compound; symmetry; theory; surface energy per unit area [J/m^2]
Mo3PtTe3(10-10) slab; P63/m; ML-r2SCAN+rVV10; 0.25